Surrogate-model predictions

Task: estimate the estimated HSE06 result for Na occupying one Zr site with one F atom in place of a host O atom as its nearest neighbour in monoclinic ZrO2 (P21/c) (remark: shallow levels aren't counted).
Answer: E_C − ε(0/-2) 3.74 eV

Q: What does estimated HSE06 give for the Hf_B-Sc_B pair in h-BN (P63/mmc) (remark: shallow levels aren't counted)?
A: The distance of the +1/0 level below the conduction band is 1.86 eV.

Q: What does ML-HSE06 give for Si on N's site next to interstitial Cr in wurtzite AlN (remark: shallow levels aren't counted)?
A: The transition level below conduction band (+1/0) is 2.57 eV.

Task: estimate the estimated HSE06 result for a complex of N occupying one O site and the In-on-Hf substitution at nearest-neighbour separation in polar orthorhombic HfO2 (remark: shallow levels aren't counted).
Answer: -1/-2 thermodynamic level below the CBM 3.85 eV